Calculated results with some random noise added

monoclinic HfO2 in P21/c, C on O's site next to W on Hf's site; approximate hybrid DFT (HSE06) (remark: the host may rearrange around C_O–W_Hf(+7); C_O–W_Hf(+7) may not be converged; C_O–W_Hf(+5) has rearranged away from the named sites; C_O–W_Hf can rearrange into a lower defect); (7+/5+) level relative to the valence band maximum 1.81 eV
alpha-aluminium oxide in R-3c, O_i-Cl_O complex; approximate hybrid DFT (HSE06) (remark: Cl_O–O_i(+5) can rearrange into a lower defect; Cl_O–O_i(+5) has rearranged away from the named sites; Cl_O–O_i(+5) may not be converged); (5+/2+) level relative to the valence band maximum 0.24 eV